Surrogate-model predictions

## AlP(100) [F-43m] on BaCu2O2(001) [I4_1/amd]
ML-r²SCAN+rVV10 results
interfacial work of separation: 2.1 J m⁻²

## YPt3(100) [Pm-3m] on CuI(110) [F-43m]
ML-r²SCAN+rVV10 results
remark: this method failed a lab check: work of separation
interfacial work of separation: 1.5 J m⁻²

## Mo(110) [Im-3m] on HfB2(0001) [P6/mmm]
ML-r²SCAN+rVV10 results
interfacial work of separation: 5.4 J m⁻²

## Ni(111)/VB(101)
ML-r²SCAN+rVV10 results
remark: this method has passed no lab check, and failed one on pairs that react
interfacial work of separation: 4.4 J m⁻²

## ScAl3(100) [Pm-3m] on Ti3AlC2(0001) [P6_3/mmc]
ML-r²SCAN+rVV10 results
interfacial work of separation: 3.8 J m⁻²

## P-43m Cu3TaSe4(110) on Pnma LaGaO3(001)
ML-r²SCAN+rVV10 results
interfacial work of separation: 0.8 J m⁻²

## YCu5(0001) [P6/mmm] on BaAgSb(0001) [P6_3/mmc]
ML-r²SCAN+rVV10 results
remark: this method failed a lab check: work of separation
interfacial work of separation: 0.9 J m⁻²

## Nb(110) [Im-3m] on LaLuO3(001) [Pnma]
ML-r²SCAN+rVV10 results
remark: this method failed a lab check: work of separation
interfacial work of separation: 2.1 J m⁻²

## Fm-3m HfC(100) on C2/c GdNbO4(010)
ML-r²SCAN+rVV10 results
remark: this method failed a lab check: work of separation
interfacial work of separation: 1.3 J m⁻²

## I4/mcm CuAl2(110) on Pm-3m YbPd(110)
ML-r²SCAN+rVV10 results
interfacial work of separation: 2.4 J m⁻²

## Pd2Ge(10-10) [P-62m] on Bi2O3(010) [P2_1/c]
ML-r²SCAN+rVV10 results
remark: this method failed a lab check: work of separation
interfacial work of separation: 0.7 J m⁻²

## MoSi2(001) [I4/mmm] on SiTe2(0001) [P-3m1]
ML-r²SCAN+rVV10 results
interfacial work of separation: 1.1 J m⁻²

## Nb3Pt(111) [Pm-3n] on AuSn(0001) [P6_3/mmc]
ML-r²SCAN+rVV10 results
interfacial work of separation: 3.7 J m⁻²

## VIr3(110) [Pm-3m] on ZrC(100) [Fm-3m]
ML-r²SCAN+rVV10 results
interfacial work of separation: 3.4 J m⁻²

## Cu3Au(111)/CaTiO3(100)
ML-r²SCAN+rVV10 results
remark: this method failed a lab check: a work of adhesion's change between two substrates
interfacial work of separation: 0.8 J m⁻²

## Mo2B(211) [I4/mcm] on YH2(110) [Fm-3m]
ML-r²SCAN+rVV10 results
interfacial work of separation: 2.3 J m⁻²

## Pd4Se(100) [P-42_1c] on PdGe(011) [Pnma]
ML-r²SCAN+rVV10 results
interfacial work of separation: 3.2 J m⁻²

## Ca(111) [Fm-3m] on LaCuOS(001) [P4/nmm]
ML-r²SCAN+rVV10 results
remark: this method failed a lab check: work of separation
interfacial work of separation: 2 J m⁻²

## PtSn(10-10) [P6_3/mmc] on Ga(111) [Cmce]
ML-r²SCAN+rVV10 results
interfacial work of separation: 1.8 J m⁻²

## P-3m1 Ta2C(10-10) on P63/mmc Ti2AlN(10-10)
ML-r²SCAN+rVV10 results
interfacial work of separation: 3.4 J m⁻²

## Cmcm YGe3(010) on P-3m1 CaZn2P2(0001)
ML-r²SCAN+rVV10 results
remark: this method failed a lab check: work of separation
interfacial work of separation: 1.4 J m⁻²

## P4/nmm HfSiS(001) on Cmc21 Bi2GeO5(100)
ML-r²SCAN+rVV10 results
remark: this method failed a lab check: work of separation
interfacial work of separation: 0.7 J m⁻²

## PtTe(0001) [R-3m] on NiB(010) [Cmcm]
ML-r²SCAN+rVV10 results
interfacial work of separation: 1.2 J m⁻²

## Pm-3m Rb3AuO(110) on P-43m Cu3NbSe4(110)
ML-r²SCAN+rVV10 results
interfacial work of separation: 1.3 J m⁻²